Rough figures, taken from calculations and perturbed at random

α-quartz silica, arsenic hopping between interstitial positions, singly negative | approximate r²SCAN | migration barrier (along [0 0 1]): 0.98 eV
CaF2 [Fm-3m], Ge migration by the interstitial mechanism, fluorite-type, charge +2 | approximate HSE06 (remark: r2SCAN's barrier changed by -0.34 eV from the smaller supercell to the larger, so it may not be converged in the cell's size) | migration barrier (in all three dimensions): 1.79 eV
3C-silicon carbide, silicon-vacancy-assisted migration of silicon-site nitrogen, singly positive, unpaired electrons: 2 | approximate HSE06 (remark: In r2SCAN a form with the empty site further from the guest, or the host further rearranged, lies up to 0.4 eV below the lowest compact form; In r2SCAN the search met a form with two or more host atoms on other elements' sites, 6.0 eV under the path's top; The r2SCAN search in 128 sites also met a path whose top is at only about 4.5 eV) | migration barrier (in all three dimensions): 5.67 eV
wurtzite beryllium oxide, lanthanum hopping between interstitial positions, triply positive | approximate r²SCAN | migration barrier (in all three dimensions): 2.86 eV
InP [F-43m], N migration by the vacancy mechanism, zinc-blende, on P's site, paired with a vacancy of P, charge +1 | approximate HSE06 | migration barrier (in all three dimensions): 2.03 eV
Si (silicon), molybdenum hopping between interstitial positions, net charge 0 | approximate r²SCAN (remark: At the highest saddle the closed shell isn't the lowest electronic state; If the spin changes on the way, to 2 unpaired electrons, the barrier in r2SCAN could be as low as 2.26 eV; If the spin changes on the way, to 2 unpaired electrons, the barrier in HSE06 could be as low as 2.20 eV; If the spin changes on the way, to 4 unpaired electrons, the barrier in r2SCAN in the smaller cell could be as low as 2.32 eV) | migration barrier (in all three dimensions): 2.39 eV
monoclinic zirconia, sulfur hopping between interstitial positions, doubly positive | approximate r²SCAN | migration barrier (within the (1 0 0) plane): 2.16 eV
zinc-blende boron arsenide, iron hopping between interstitial positions, net charge 0, unpaired electrons: 2 | approximate HSE06 | migration barrier (in all three dimensions): 2.39 eV
anatase titanium dioxide, fluorine hopping between interstitial positions, singly negative | approximate r²SCAN | migration barrier (in all three dimensions): 0.1 eV
MgO (magnesium oxide), gallium hopping between interstitial positions, triply positive | approximate r²SCAN | migration barrier (in all three dimensions): 0.74 eV
HfO2 [P21/c], S migration by the vacancy mechanism, monoclinic, on O's site, paired with a vacancy of O, charge +2 | approximate r²SCAN | migration barrier (within the (1 0 0) plane): 2.54 eV
ordered ferroelectric Hf0.5Zr0.5O2, nitrogen hopping between interstitial positions, triply positive | approximate HSE06 | migration barrier (along [1 -1 0]): 1.53 eV
GeO2 [P42/mnm], Be migration by the interstitial mechanism, rutile, charge +2 | approximate r²SCAN | migration barrier (along [0 0 1]): 0.34 eV
GaP (gallium phosphide), gallium-vacancy-assisted migration of gallium-site zinc, net charge -4 | approximate HSE06 (remark: The guest and the vacancy have formal charges of one sign, so they may repel, and be kept together only by the definition) | migration barrier (in all three dimensions): 1.21 eV
GaAs (gallium arsenide), zirconium hopping between interstitial positions, doubly positive, unpaired electrons: 2 | approximate r²SCAN (remark: The search reached its limit of time before it had tried every likely hop, so a lower path is likelier than usual; If the spin changes on the way, to 0 unpaired electrons, the barrier in r2SCAN could be as low as 1.20 eV; If the spin changes on the way, to 0 unpaired electrons, the barrier in HSE06 could be as low as 1.32 eV) | migration barrier (in all three dimensions): 2.12 eV
hexagonal lanthanum oxide, gallium hopping between interstitial positions, singly positive | approximate r²SCAN | migration barrier (within the (0 0 1) plane): 1.89 eV
θ-alumina, vanadium hopping between interstitial positions, doubly positive, unpaired electrons: 3 | approximate r²SCAN (remark: r2SCAN's barrier changed by +0.36 eV from the smaller supercell to the larger, so it may not be converged in the cell's size; By the program's test, r2SCAN's top is a crossing of two electronic states, and not a smooth saddle) | migration barrier (along [0 1 0]): 1.18 eV
zinc-blende boron nitride, boron-vacancy-assisted migration of boron-site indium, triply negative | approximate HSE06 | migration barrier (in all three dimensions): 3.42 eV
tetragonal strontium titanate, copper hopping between interstitial positions, doubly positive, unpaired electrons: 1 | approximate r²SCAN | migration barrier (in all three dimensions): 1.98 eV
ZnSe (zinc selenide), nitrogen hopping between interstitial positions, singly positive, unpaired electrons: 2 | approximate r²SCAN (remark: If the spin changes on the way, to 0 unpaired electrons, the barrier in r2SCAN could be as low as 0.99 eV; If the spin changes on the way, to 0 unpaired electrons, the barrier in HSE06 could be as low as 1.06 eV; In r2SCAN, in the smaller cell, this record's own spin lies at only 0.99 eV at the highest saddle of the path with 0 unpaired electrons) | migration barrier (in all three dimensions): 1.76 eV
YOF [R-3m], Ga migration by the interstitial mechanism, rhombohedral, charge +1 | approximate HSE06 | migration barrier (within the (0 0 1) plane): 1.22 eV
bixbyite scandium oxide, boron hopping between interstitial positions, triply positive | approximate r²SCAN | migration barrier (in all three dimensions): 1.8 eV
GaN (gallium nitride), gallium-vacancy-assisted migration of gallium-site lanthanum, triply negative | approximate HSE06 | migration barrier (within the (0 0 1) plane): 2.38 eV